ML estimates for real and hypothetical materials (not calculations):

Calculations on CaCdSi (#189) with ML-r²SCAN yield a longitudinal speed of sound of 5.19 km s⁻¹. Calculations on Ta2NiAl8 (#12) with ML-r²SCAN yield a root-mean-square Fermi velocity of 4.11 ×10⁵ m/s.